monoclinic Mo7K16O29 in #6 by ML-r2SCAN => maximum thickness-shear electromechanical coupling coefficient k² 1.9 %
Co2MnSi(110) [Fm-3m]/diiridium phosphide (100) [Fm-3m] by ML-r2SCAN+rVV10 => contact potential difference V_CPD -0.32 eV
tetragonal Al3PS3 in #119 by ML-r2SCAN+rVV10 => transverse sound velocity 3.81 km/s
triclinic MoRa3O6 in #1 by ML-r2SCAN => hole density-of-states effective mass 9.6 m_e
tetragonal PtMoCuTi in #99 by ML-r2SCAN => imaginary part of the dielectric function at 633 nm 35.6
orthorhombic Ga4AlMg4La10 in #71 by ML-r2SCAN => total magnetic moment per atom 0.002 μB/atom
Cu2B3N3H3I2 in Cmc21 by ML-r2SCAN => Debye temperature θ_D 297 K
Ba3WN4 in Pmn21 by ML-r2SCAN => max. coupling kt² 14.10 %
tetragonal Au4BaLa3 in #123 by ML-r2SCAN => interband ε_2 at 5 eV 8.5
orthorhombic Al3Ir3WSi2 in #65 by ML-r2SCAN => Fermi-surface rms average of v_F 6.63 ×10⁵ m/s
tetragonal ZnFe3Sc4 in #139 by ML-r2SCAN => interband ε_2 at 2 eV 12.1
NiReO4 in Cmcm by ML-r2SCAN+U and HSE06 => ionic contribution to the dielectric constant 3.51
rhombohedral UCsO3 in #146 by ML-HSE06 => electronic polarizability volume 11.0 Å³ per formula unit
Ti2RuPd in P4/mmm by ML-r2SCAN => minimum unscreened plasma frequency 4.15 eV
amorphous Ti68Ge25Co7 oxide by ML-r2SCAN+rVV10 (remark: a learned potential made the glass) => mean coordination of the cations 5.18
tetragonal Ga5PdRu4 in #123 by ML-r2SCAN => spectral position of the reflectivity minimum 627 nm
Zn2Sn in Cmcm by ML-r2SCAN => Fermi-level density of states g(E_F) in the presence of SOC 0.334 per eV per atom
HgMg3S4 in Pmn21 by ML-r2SCAN and r2SCAN+rVV10 => optical anisotropy Δn 0.038
rhombohedral Pu3BiNa4S8 in #166 by ML-r2SCAN => spacing of the two lowest conduction bands in the spin channel of the CBM 0.00 eV
monoclinic Ru7YCs16F32 in #6, calculated at 300 K by ML-r2SCAN+U => 100 × κ_C/(κ_P + κ_C) 36.2
cubic MnY2Na4S14 in #227, calculated at 300 K by ML-r2SCAN => phonon thermal conductivity 1.16 W/m·K
cubic Ag2Ta4C in #227 by ML-r2SCAN => optical reflectivity R at 450 nm 49.4 %
trigonal Ca2BaSb2 in #164 by ML-r2SCAN+rVV10 => vibrational free energy F_vib at T = 600 K -215 meV atom⁻¹
orthorhombic MoSn3B4 in #44 by ML-r2SCAN => predicted band gap in the presence of spin-orbit coupling 0.01 eV